# Machine-learning estimates for known or invented materials (not calculations)

When the (211) surface of Zn7Mg8SnGe16P32 (space group I-4) is calculated with ML-r2SCAN meta-GGA, the specific surface energy is 0.8 J/m^2.
When the (130) surface of La3AsO6 (space group Cmc21) is calculated with ML-r2SCAN meta-GGA, the specific surface energy is 0.6 J/m^2.
We ran ML-r2SCAN meta-GGA on the (001) surface of ZrPd5Sb (space group P4/mmm) and found that its specific surface energy is 0.9 J/m^2.
When the (11-22) surface of TaSe (space group P-6m2) is calculated with ML-r2SCAN meta-GGA, the specific surface energy is 0.6 J/m^2.